Estimates, from a fitted model

For each compound: ML-estimated thermal conductivity λ [W m⁻¹ K⁻¹]; ML-estimated formation enthalpy [eV/atom]
Mg₂Si₀.₁₃Ge₀.₈₇ is 4.1 -0.34
KGaF0.2Cl3.8 is 0.73 -1.79
Ag₂Ga₂Sc₂Se₆S is 0.70 -1.06
WH4PRe2O4 is 4.6 -1.10
SrEr₂Se₄ is 1.6 -2.18
LiZn₀.₃Ga₀.₇ is 44 -0.30
PPdPt is 13 -0.54
Na₂CsI₃ is 0.67 -1.58
Zn₀.₇₃Mg₀.₂₇Se is 4.7 -1.03
Ca4ScB3O10 is 2.6 -3.28
Sn₂Mn₃Te₆ (space group P3̄1c) is 1.2 -0.39
AgTlS₂ is 1.1 -0.19
NiEuSb is 9 -0.84
SnP₇Pd₃ is 5.5 -0.36
Nb₇N₄ is 26 -0.97
InGeSe₃ (space group P3̄1m) is 1.5 -0.49